ML estimates for materials that may not exist

ML-DFT-LDA run on orthorhombic Al2Au4La (No. 62) finished: estimated band-gap energy = 0.00 eV
ML-DFT (r2SCAN) run on tetragonal ScMg3Ba2O6 (No. 123) finished: estimated band-gap energy = 0.00 eV